We used a machine-learned model to estimate what the named method would give for every value below; these are not calculations or measurements. Some random noise has been added.

We consider a layer of Ag(001) on a substrate of BeAl2O4(100) (olivine structure) with an amount of Mn equivalent to 0.25 ML sandwiched between them (remark: this method failed a lab check: a work of adhesion's change between two substrates), for which the ML-predicted r2SCAN+rVV10 interfacial work of separation is about 2.2 J/m2.
The work of separation that ML-predicted r2SCAN+rVV10 assigns to the Sn(100)/CuAl2-type Ni2B(101) interface with B at 3/4 monolayer coverage (remark: this method has passed no lab check, and failed one on pairs that react) is 1.5 J/m².
The ML-predicted r2SCAN work of adhesion (energy per area to part the interface into relaxed surfaces, leaving the impurity where the energy is lower) for an overlayer of Au(001) on rutile-type IrO2(100) with 5.9e14 F atoms per square centimetre at the buried interface (remark: not checked against measurements) is 0.9 J/m2.
ML-predicted r2SCAN | the Rh(111)/LaScO3(001) (orthorhombic perovskite structure) interface with 9.7 atoms of S per square nanometre (remark: not checked against measurements) | relaxed interfacial work of separation | 0.08 J/m2
In the ML-predicted r2SCAN description of Ag(001) on Ti2N(101) (anti-rutile structure) with 0.45 ML of Mn trapped beneath the film (remark: not checked against measurements), the work of separation after relaxation is 2.3 J/m².
The short answer is that the ML-predicted r2SCAN relaxed work of separation for the In(101)/BaWO4(001) (scheelite structure) boundary decorated with 1.0e15 Ti atoms per square centimetre (remark: not checked against measurements) is 1.1 J/m2.
Here the work of separation (relaxed, with the impurity staying on whichever surface gives the lower energy) for the Bi(0001)-on-fluorite-type NiSi2(110) interface carrying 1.1e15 atoms/cm² of Si (remark: this method has passed no lab check, and failed one on pairs that react) is given by ML-predicted r2SCAN+rVV10 as 0.6 J/m2.
Within the ML-predicted r2SCAN approximation, the work of separation (relaxed, with the impurity staying on whichever surface gives the lower energy) for In(101)/LiF(001) (rock salt structure) with H at a coverage of 1.17 ML between film and substrate (remark: not checked against measurements) takes the value 0.1 J/m2.
If you need the interfacial work of separation for In(101) on tetragonal zirconia-type ZrO2(101) with H impurities at 7.9e14 cm⁻² between them (remark: not checked against measurements), ML-predicted r2SCAN gives 0.0 J/m2.
Turning to an interface holding an amount of H equivalent to 1/3 ML between Y(0001) and MoB(112) (α-MoB structure) (remark: this method has passed no lab check, and failed one on pairs that react), the ML-predicted r2SCAN+rVV10 relaxed separation work (lower of the values for leaving the impurity on the film or on the substrate) amounts to about 3.5 J/m².
